ML estimates (not simulated directly)

When ZrRh6Sb (Cmmm) is calculated with ML-r²SCAN, the states at Fermi level is 0.63 per eV per atom. We ran ML-r2SCAN+rVV10 on TiSeS (P-3m1) and found that its states at Fermi level is 0.130 per eV per atom. We ran ML-r²SCAN on Sr3Cu11 (Immm) and found that its states at Fermi level is 0.347 per eV per atom. When PtC (P3m1) is calculated with ML-r2SCAN+rVV10, the states at Fermi level is 0.395 per eV per atom.